Estimated by a model fitted to DFT

Formula & Symmetry & Case & Method & Remark & Result \\
\hline
cubic Sc$_2$O$_3$ & Ia$\bar{3}$ & complex of fluorine incorporated on the oxygen sublattice and a vanadium interstitial & ML-HSE06 & - & binding energy (positive if they attract) (F_O(-1) + vanadium_i(-1) → F_O–vanadium_i(-2)) 0.9 eV \\
alpha-Al2O3 & R-3c & C on Al's site next to interstitial Na & ML-HSE06 & shallow levels aren't counted & transition level above valence band (+2/+1) 4.33 eV \\
β-Si$_3$N$_4$ & P6$_3$/m & arsenic-titanium pair (As$_\text{Si}$–Ti$_\text{Si}$) & ML-estimated HSE06 & shallow levels aren't counted & transition level above valence band (0/-1) 3.8 eV \\
CdTe & F-43m & P migration by the interstitial mechanism, zinc-blende, charge 0 & ML-estimated HSE06 & - & migration barrier 0.65 eV \\
α-quartz GeO2 & P3121 & Al on Ge's site next to Cd on Ge's site & ML-estimated HSE06 & - & binding energy (positive if they attract) (Fermi level at mid-gap) -0.33 eV \\
2H-WSe2 & P63/mmc & Nb on W's site next to Zn on W's site & ML-estimated HSE06 & - & binding energy (positive if they attract) (Nb_W(-1) + Zn_W(-1) → Nb_W–Zn_W(-2)) -0.29 eV \\
ZnGaInO$_4$ & P2/m & rhenium-sulfur pair (Re$_\text{Zn}$–S$_\text{O}$), compositionally ordered alloy & ML-predicted HSE06 & shallow levels aren't counted & transition level above valence band (+2/+1) 2.56 eV \\
beta-Ga$_2$O$_3$ & C2/m & iron-iodine pair (Fe$_\text{Ga}$–I$_\text{O}$) & ML-predicted HSE06 & - & binding energy (positive if they attract) (Fe_Ga(-1) + I_O(+1) → Fe_Ga–I_O(0)) 0.86 eV \\
B4 ZnO & - & sulfur-fluorine pair (S$_\text{O}$–F$_\text{i}$) & surrogate HSE06 & - & binding energy (positive if they attract) (between neutral defects) 0.41 eV \\
diamond cubic Si & - & nitrogen-sodium pair (N$_\text{Si}$–Na$_\text{i}$) & surrogate HSE06 & - & binding energy (positive if they attract) (N_Si(-1) + Na_i(+1) → N_Si–Na_i(0)) 1.16 eV \\
α-quartz SiO$_2$ & - & vacancy-lithium pair (V$_\text{O}$–Li$_\text{i}$) & estimated HSE06 & - & binding energy (positive if they attract) (v_O(+2) + Li_i(+1) → v_O–Li_i(+3)) -1.63 eV \\
zircon-type HfSiO$_4$ & - & arsenic-phosphorus pair (As$_\text{O}$–P$_\text{Si}$) & ML-HSE06 & shallow levels aren't counted & transition level above valence band (+6/+4) 0.82 eV \\
bixbyite In$_2$O$_3$ & - & hafnium-rhenium pair (Hf$_\text{In}$–Re$_\text{In}$) & surrogate HSE06 & - & binding energy (positive if they attract) (Fermi level at the host's own trapped hole's level) -1.31 eV \\
SnO & P4/nmm & Mg migration by the interstitial mechanism, tetragonal, charge +2 & ML-HSE06 & - & migration barrier 0.63 eV \\
zincblende SiGe & - & silver-arsenic pair (Ag$_\text{Ge}$–As$_\text{Si}$), compositionally ordered alloy & surrogate HSE06 & - & binding energy (positive if they attract) (Ag_Ge(-2) + As_Si(+1) → Ag_Ge–As_Si(-1)) 1.17 eV \\
cubic Y$_2$O$_3$ & - & boron-silicon pair (B$_\text{Y}$–Si$_\text{Y}$) & ML-predicted HSE06 & - & binding energy (positive if they attract) (B_Y(-2) + Si_Y(-1) → B_Y–Si_Y(-3)) 1 eV \\
w-AlN & - & iron-hafnium pair (Fe$_\text{Al}$–Hf$_\text{Al}$) & estimated HSE06 & - & binding energy (positive if they attract) (Fe_Al(-1) + Hf_Al(+1) → Fe_Al–Hf_Al(0)) 0.87 eV \\
rutile TiO$_2$ & P4$_2$/mnm & W$_\text{i}$ diffusion, net charge +4 & ML-predicted HSE06 & - & migration barrier 1.76 eV \\
SiC & F-43m & H migration by the vacancy mechanism, 3C, on Si's site, paired with a vacancy of Si, charge +1 & estimated HSE06 & - & migration barrier 4.36 eV \\
bulk 2H-WS$_2$ & P6$_3$/mmc & Pd$_\text{i}$ diffusion, doubly positive & ML-r2SCAN & - & migration barrier 1.3 eV \\
Cu2O & Pn-3m & W migration by the interstitial mechanism, cuprite, charge +2 & ML-HSE06 & - & migration barrier 1.12 eV \\
wurtzite GaN & P6$_3$mc & scandium-chromium pair (Sc$_\text{Ga}$–Cr$_\text{i}$) & surrogate HSE06 & shallow levels aren't counted & transition level above valence band (+1/0) 2.76 eV \\
2H-MoS$_2$ & - & nitrogen-carbon pair (N$_\text{S}$–C$_\text{i}$) & ML-estimated HSE06 & - & binding energy (positive if they attract) (Fermi level at the conduction band's bottom) 1.42 eV \\
ferroelectric orthorhombic HfO$_2$ & - & lutetium-nickel pair (Lu$_\text{Hf}$–Ni$_\text{i}$) & estimated HSE06 & shallow levels aren't counted & transition level above valence band (-1/-2) 5.45 eV \\
baddeleyite (ZrO$_2$) & - & indium-tantalum pair (In$_\text{Zr}$–Ta$_\text{Zr}$) & ML-HSE06 & shallow levels aren't counted & transition level above valence band (0/-1) 4.79 eV \\
rutile SnO2 & P42/mnm & B on Sn's site next to a vacancy of Sn & ML-predicted HSE06 & - & binding energy (positive if they attract) (B_Sn(-1) + v_Sn(-1) → B_Sn–v_Sn(-2)) 0.76 eV \\
MgO & Fm-3m & Cl on O's site next to P on Mg's site & ML-HSE06 & shallow levels aren't counted & transition level above valence band (0/-1) 5.75 eV \\
wurtzite BeO & P63mc & Na on Be's site next to interstitial C & ML-predicted HSE06 & - & binding energy (positive if they attract) (between neutral defects) 4.53 eV \\
ZrHfO$_4$ & Pc & fluorine-silicon pair (F$_\text{O}$–Si$_\text{Zr}$), compositionally ordered alloy & surrogate HSE06 & - & binding energy (positive if they attract) (F_O(+1) + Si_Zr(-2) → F_O–Si_Zr(-1)) 0.7 eV \\
zinc-blende InP & F-43m & Zr on In's site next to interstitial O & ML-predicted HSE06 & - & binding energy (positive if they attract) (Zr_In(+1) + O_i(0) → Zr_In–O_i(+1)) 0.39 eV \\
h-BN & P63/mmc & complex of Zn on the B site and As on the B site & ML-predicted HSE06 & - & binding energy (positive if they attract) (between neutral defects) 2.43 eV \\
C54 TiSi$_2$ & Fddd & bismuth–vacancy pair moving on the silicon sublattice & estimated r2SCAN & - & migration barrier 1.53 eV \\